Task: estimate the ML-DFT-r2SCAN result for Ce3AgS6 (space group Cmc21).
Answer: ε_elec from r2SCAN 12.0

Q: What does an ML model of a dielectric-dependent hybrid + spin-orbit coupling give for PbSnO3/Ba0.5Sr0.5TiO3 on KTaO3(001) (remark: this method failed a lab check)?
A: The ΔEv (first layer relative to the second layer) is 0.21 eV.

Task: estimate the ML-DFT-HSE06 result for amorphous SiScOxNy (Si:Sc = 73:27, O:N = 91:9) (remark: a learned potential made the glass).
Answer: predicted energy gap including band tails 4.84 eV

Task: estimate the ML-r2SCAN+rVV10 result for the (100) surface of BaZn(TiN2)2 (space group Pbca).
Answer: E_vac − E_VBM 3.18 eV

Q: What does ML-DD-RSH-CAM give for Sb_Sn in O5 Sc2 Sn1 (space group Cmcm, no. 63) (remark: further charges may be stable)?
A: The (0/1+) level relative to the valence band maximum is 5.71 eV.

Q: What does ML-DFT-r2SCAN give for Al1 Ga3 Ir3 (space group R3m, no. 160)?
A: The electrical resistivity at 300 K is 19.4 micro-ohm cm.

Task: estimate the ML-r2SCAN with HSE06 band edges result for Ge_P in P1 Rh1 Sb1 (space group P2₁/c, no. 14) (remark: further charges may be stable).
Answer: (0/1+) level relative to the valence band maximum 0.01 eV

Q: What does ML-HSE06 on a learned potential's paths give for Ac migration by the vacancy mechanism in AcAgTeSe (space group R-3m) (charge: 2, path: the easiest)?
A: The E_mig is 1.51 eV.

Task: estimate the ML-DFT-r2SCAN result for the (1 1 2) Al4 Y5 Zn1 surface (space group P4/mmm, no. 123).
Answer: surface energy γ 1.24 J/m^2

Q: What does ML-r2SCANh give for C₁₈H₂₀O₂ (space group P-1, no. 2)?
A: The static εr is 3.65.

Task: estimate the ML-DFT-r2SCAN result for Ga2 Pd3 Sn4 (space group P-3m1, no. 164).
Answer: shear modulus μ 19.9 GPa

Task: estimate the ML-r2SCAN with HSE06's shift result for amorphous Ge82Si18 oxide (remark: a learned potential made the glass; this method failed a lab check).
Answer: predicted Tauc band gap 5.13 eV